# A fitted model's guesses for real and hypothetical materials

Td-WTe2/1L-MoS2 junction by ML-r2SCAN+rVV10 with HSE06 band edges (remark: this method failed a lab check) → n-SBH 0.5 eV
monolayer PbI2 on AuAl2(111) by ML-r2SCAN+rVV10 with HSE06 band edges (remark: this method failed a lab check) → n-SBH -0.2 eV
NiSi2(111)/1L-WSe2 junction by ML-r2SCAN+rVV10 with HSE06 band edges (remark: this method failed a lab check) → n-SBH 0.9 eV
Pd(110)/1L-WSSe (S side down) junction by ML-r2SCAN+rVV10 with HSE06 band edges (remark: this method failed a lab check) → n-SBH 0.9 eV
monolayer WSSe (Se side down) on Pd(111) by ML-r2SCAN+rVV10 with HSE06 band edges (remark: this method failed a lab check) → n-SBH 1.3 eV
Zn(0001)/1L-PdSe2 junction by ML-r2SCAN+rVV10 with HSE06 band edges (remark: this method failed a lab check) → n-SBH 0.7 eV
monolayer SnS2 on Os(0001) by ML-r2SCAN+rVV10 with HSE06 band edges (remark: this method failed a lab check) → n-SBH 0.8 eV
Ti(10-10)/1L-antimonene junction by ML-r2SCAN+rVV10 with HSE06 band edges (remark: this method failed a lab check) → n-SBH 1.2 eV
Pt3Sn(111)/1L-Sb2Te3 junction by ML-r2SCAN+rVV10 with HSE06 band edges (remark: this method failed a lab check) → n-SBH 0.0 eV
TiN(100)/1L-GaSe junction by ML-r2SCAN+rVV10 with HSE06 band edges (remark: this method failed a lab check) → n-SBH 0.3 eV
Zn(0001)/1L-TiS3 junction by ML-r2SCAN+rVV10 with HSE06 band edges (remark: this method failed a lab check) → n-SBH 0.2 eV
HfSiS/1L-BiOCl junction by ML-r2SCAN+rVV10 with HSE06 band edges (remark: this method failed a lab check) → n-SBH 0.1 eV
monolayer SnSe2 on Ta(111) by ML-r2SCAN+rVV10 with HSE06 band edges (remark: this method failed a lab check) → n-SBH 0.4 eV
Co(0001)/1L-α-In2Se3 (tetrahedral In down) junction by ML-r2SCAN+rVV10 with HSE06 band edges (remark: this method failed a lab check) → n-SBH 0.1 eV
CoSi2(110)/1L-InSe junction by ML-r2SCAN+rVV10 with HSE06 band edges (remark: this method failed a lab check) → n-SBH 0.5 eV
Re(0001)/1L-SnO junction by ML-r2SCAN+rVV10 with HSE06 band edges (remark: this method failed a lab check) → n-SBH 1.6 eV